compound & symmetry & method & result \\
\hline
Ag$_{2}$Zn$_{2}$O$_{5}$ & P$\bar{3}$m1 & ML-r2SCAN & imaginary dielectric function ε$_{2}$(633 nm) 6.4 \\
Zn$_{30}$NiSeO$_{32}$ & P4/mmm & ML-r2SCAN+U shifted to the HSE06 gap & limiting efficiency of a 0.5-micrometre-thick solar cell based on the direct absorption spectrum 7.4 % \\
Rb$_{2}$Mo(SeO$_{3}$)$_{2}$ & R$\bar{3}$m & ML-r2SCAN+rVV10 & E 67 GPa \\
bismuth orthoniobate (BiNbO$_{4}$) & Pnma & ML-r2SCAN & effective mass of holes in the c direction 2.88 mₑ \\